Estimated by a model fitted to DFT

compound; theory; work per unit area to separate the interface into two free surfaces [J m⁻²]
ZrIr3(100) covered by CuAl(001); ML-predicted r2SCAN+rVV10; 5.93